A fitted model's guesses (not simulated directly):

ML-r²SCAN with HSE06's shift predicts that melt-quenched amorphous Si<sub>0.56</sub>Al<sub>0.35</sub>Mg<sub>0.09</sub>O<sub>1.735</sub> (remark: a learned potential made the glass; this method failed a lab check) has an estimated Tauc optical gap of 6.34 eV. ML-r²SCAN with HSE06's shift predicts that melt-quenched amorphous Si<sub>0.64</sub>Hf<sub>0.36</sub>O<sub>2</sub> (remark: a learned potential made the glass; this method failed a lab check) has an estimated Tauc optical gap of 6.18 eV. ML-r²SCAN with HSE06's shift gives amorphous Si15Te85 (remark: a learned potential made the glass; this method failed a lab check) an estimated Tauc optical gap of 0.71 eV. ML-r²SCAN with HSE06's shift gives melt-quenched amorphous In<sub>0.25</sub>Ge<sub>0.61</sub>Se<sub>0.14</sub> (remark: a learned potential made the glass; this method failed a lab check) an estimated Tauc optical gap of 0.33 eV. ML-r²SCAN with HSE06's shift predicts that melt-quenched amorphous La<sub>0.58</sub>Mg<sub>0.33</sub>Si<sub>0.09</sub>O<sub>1.38</sub> (remark: a learned potential made the glass; this method failed a lab check) has an estimated Tauc optical gap of 5.17 eV. ML-r²SCAN with HSE06's shift predicts that amorphous Hf71Y24Al5 oxynitride with 50% N (remark: a learned potential made the glass; this method failed a lab check) has an estimated Tauc optical gap of 3.27 eV. ML-r²SCAN with HSE06's shift predicts that melt-quenched amorphous Al<sub>0.56</sub>Zr<sub>0.33</sub>Nb<sub>0.11</sub>O<sub>1.775</sub> (remark: a learned potential made the glass; this method failed a lab check) has an estimated Tauc optical gap of 4.57 eV. ML-r²SCAN with HSE06's shift predicts that melt-quenched amorphous Ge<sub>0.75</sub>Ba<sub>0.25</sub>O<sub>1.75</sub> (remark: a learned potential made the glass; this method failed a lab check) has an estimated Tauc optical gap of 4.43 eV. ML-r²SCAN with HSE06's shift predicts that amorphous Si96Co4 oxide (remark: a learned potential made the glass; this method failed a lab check) has an estimated Tauc optical gap of 6.25 eV. ML-r²SCAN with HSE06's shift predicts that melt-quenched amorphous Sb<sub>0.61</sub>Te<sub>0.39</sub> (remark: a learned potential made the glass; this method failed a lab check) has an estimated Tauc optical gap of 0.35 eV. ML-r²SCAN with HSE06's shift predicts that melt-quenched amorphous Si<sub>0.41</sub>Mg<sub>0.36</sub>Bi<sub>0.23</sub>O<sub>1.525</sub> (remark: a learned potential made the glass; this method failed a lab check) has an estimated Tauc optical gap of 4.40 eV. ML-r²SCAN with HSE06's shift gives amorphous Si77Ba14Ni9 oxynitride with 10% N (remark: a learned potential made the glass; this method failed a lab check) an estimated Tauc optical gap of 5.27 eV. ML-r²SCAN with HSE06's shift predicts that melt-quenched amorphous Hf<sub>0.85</sub>Ta<sub>0.13</sub>La<sub>0.02</sub>O<sub>2.06</sub> (remark: a learned potential made the glass; this method failed a lab check) has an estimated Tauc optical gap of 5.09 eV. ML-r²SCAN with HSE06's shift gives melt-quenched amorphous Ti<sub>0.45</sub>Sb<sub>0.55</sub> (remark: a learned potential made the glass; this method failed a lab check) an estimated Tauc optical gap of 1.74 eV. ML-r²SCAN with HSE06's shift gives amorphous Si74Nb15Zr11 oxide (remark: a learned potential made the glass; this method failed a lab check) an estimated Tauc optical gap of 4.98 eV. ML-r²SCAN with HSE06's shift predicts that melt-quenched amorphous silicon aluminum oxynitride (Al/(Si+Al) = 0.12, N/(N+O) = 0.33) (remark: a learned potential made the glass; this method failed a lab check) has an estimated Tauc optical gap of 5.55 eV. ML-r²SCAN with HSE06's shift predicts that melt-quenched amorphous Bi<sub>0.41</sub>Te<sub>0.09</sub>Se<sub>0.5</sub> (remark: a learned potential made the glass; this method failed a lab check) has an estimated Tauc optical gap of 1.25 eV. ML-r²SCAN with HSE06's shift gives amorphous Y71Zr19Al10 oxide (remark: a learned potential made the glass; this method failed a lab check) an estimated Tauc optical gap of 5.35 eV. ML-r²SCAN with HSE06's shift gives melt-quenched amorphous Y<sub>0.44</sub>Si<sub>0.4</sub>B<sub>0.16</sub>O<sub>1.7</sub> (remark: a learned potential made the glass; this method failed a lab check) an estimated Tauc optical gap of 6.34 eV. ML-r²SCAN with HSE06's shift predicts that melt-quenched amorphous Te<sub>0.3</sub>Pb<sub>0.26</sub>Ta<sub>0.23</sub>La<sub>0.21</sub>O<sub>1.75</sub> (remark: a learned potential made the glass; this method failed a lab check) has an estimated Tauc optical gap of 3.72 eV. ML-r²SCAN with HSE06's shift predicts that amorphous 90.1SiO$_2$·3.1Ta$_2$O$_5$·5.2ZrO$_2$·1.6Nb$_2$O$_5$ (remark: a learned potential made the glass; this method failed a lab check) has an estimated Tauc optical gap of 5.53 eV. ML-r²SCAN with HSE06's shift predicts that melt-quenched amorphous aluminum zirconium oxynitride (Zr/(Al+Zr) = 0.31, N/(N+O) = 0.47) (remark: a learned potential made the glass; this method failed a lab check) has an estimated Tauc optical gap of 3.70 eV. ML-r²SCAN with HSE06's shift gives melt-quenched amorphous Si<sub>0.57</sub>Ta<sub>0.25</sub>Mg<sub>0.11</sub>Y<sub>0.07</sub>O<sub>1.98</sub> (remark: a learned potential made the glass; this method failed a lab check) an estimated Tauc optical gap of 5.28 eV. ML-r²SCAN with HSE06's shift gives melt-quenched amorphous Zn<sub>0.46</sub>Si<sub>0.37</sub>W<sub>0.17</sub>O<sub>1.71</sub> (remark: a learned potential made the glass; this method failed a lab check) an estimated Tauc optical gap of 4.48 eV.